Read every value below as a machine-learned estimate of what the stated method would give, not as a calculation or measurement. Some random noise has been added.

The value we adopt for the estimated r2SCAN relaxed separation work (lower of the values for leaving the impurity on the film or on the substrate) of Sn(100) on V-ended 211 MAX-type V2AlC(0001) with 12.2 S atoms per square nanometre between them (remark: not checked against measurements) is 0.1 J/m².
This section concerns an overlayer of Pd(001) on SrMoO3(110) (cubic perovskite structure) with Cl at 1/2 monolayer coverage at the buried interface (remark: not checked against measurements), whose separation energy per unit area (after relaxation, impurity kept on the side that minimizes the energy) in estimated r2SCAN is 0.6 J/m².
For reference, the estimated r2SCAN relaxed separation work (lower of the values for leaving the impurity on the film or on the substrate) for the Ir(111)/RuO2(101) (rutile structure) interface after the addition of B at an areal density of 11.3 nm^-2 (remark: not checked against measurements) is 3.71 J/m².
Turning to the Al(001)-on-Al-ended AlB2(0001) (aluminium diboride structure) interface carrying Mn at a dose of 9.7e14 cm^-2 (remark: not checked against measurements), the estimated r2SCAN relaxed separation work amounts to about 3.18 J/m2.
Estimated relaxed interfacial work of separation for the Pt3Sn(111)/Pd-ended PdCoO2(0001) (delafossite structure) interface with 10.1 atoms of Cr per square nanometre (remark: not checked against measurements) (estimated r2SCAN): 3.7 J/m2.
